# Predictions of a model fitted to DFT for possibly hypothetical materials (not first-principles results)

amorphous Si86Y14 oxide by ML-HSE06 hybrid DFT (remark: a learned potential made the glass) => estimated bandgap with tail states 6.06 eV